VNi2 on O-terminated diamond(001); ML-r²SCAN; energy per unit interface area -2.7 J m-2
CdZnTe₂(001) covered by Ni₃Ge; ML-r²SCAN; energy per unit interface area 1.2 J m-2
AlGaSb₂(001) covered by copper; ML-r²SCAN; energy per unit interface area 0.9 J m-2
IrSn2 on 6H-SiC(0001); ML-r²SCAN; energy per unit interface area 1.5 J m-2
Ir2P on InP(110); ML-r²SCAN; energy per unit interface area 0.8 J m-2
TiPdGe on CdTe(110); ML-r²SCAN; energy per unit interface area 0.8 J m-2
In₂AsP(001) covered by TiOs; ML-r²SCAN; energy per unit interface area 0.8 J m-2
indium arsenide (110) covered by NiZn; ML-r²SCAN; energy per unit interface area 0.9 J m-2
InGaAs₂(001) covered by NbPtSi; ML-r²SCAN; energy per unit interface area 1.2 J m-2
β-Ga₂O₃(100) covered by ScGa₃; ML-r²SCAN; energy per unit interface area -2.0 J m-2
SiGe(110) covered by Au₃In; ML-r²SCAN; energy per unit interface area 0.5 J m-2
HfOs on β-Ga2O3(100); ML-r²SCAN; energy per unit interface area -1.8 J m-2
HfSn on 4H-SiC(0001); ML-r²SCAN; energy per unit interface area 1.4 J m-2
silicon(111) covered by ZrRu₂; ML-r²SCAN; energy per unit interface area -0.4 J m-2
Ta5Si3 on GaN(10-10); ML-r²SCAN; energy per unit interface area 1.9 J m-2
Cd₂SeTe(001) covered by iron; ML-r²SCAN; energy per unit interface area 3.1 J m-2
zinc telluride (110) covered by Cu₂As; ML-r²SCAN; energy per unit interface area 0.5 J m-2
PdSn on GaN(000-1); ML-r²SCAN; energy per unit interface area 1.7 J m-2
4H-SiC(0001) covered by lithium; ML-r²SCAN; energy per unit interface area 1.2 J m-2
ScGa on Si(001), with segregated Y; ML-r²SCAN; energy per unit interface area 0.0 J m-2
AlGaN₂(0001) covered by thallium; ML-r²SCAN; energy per unit interface area 1.6 J m-2
β-Ga₂O₃(001) covered by scandium monoselenide; ML-r²SCAN; energy per unit interface area -3.0 J m-2
AlGaSb₂(001) covered by molybdenum disilicide; ML-r²SCAN; energy per unit interface area 1.9 J m-2
3C-SiC(110) covered by thallium; ML-r²SCAN; energy per unit interface area 2.5 J m-2
F-terminated diamond(111) covered by tungsten; ML-r²SCAN; energy per unit interface area -1.9 J m-2
boron arsenide (001) covered by La₄Rh₃; ML-r²SCAN; energy per unit interface area -0.8 J m-2
RhGa on InAlP2(110); ML-r²SCAN; energy per unit interface area 0.8 J m-2
beryllium telluride (001) covered by Pd₂Ge; ML-r²SCAN; energy per unit interface area 1.0 J m-2
HfSn on H-terminated diamond(111); ML-r²SCAN; energy per unit interface area 0.0 J m-2
InGaAs₂(110) covered by samarium; ML-r²SCAN; energy per unit interface area -3.5 J m-2
RuB2 on CdTe(110); ML-r²SCAN; energy per unit interface area 1.5 J m-2
AlGaN₂(0001) covered by Pd₃Sn; ML-r²SCAN; energy per unit interface area 1.5 J m-2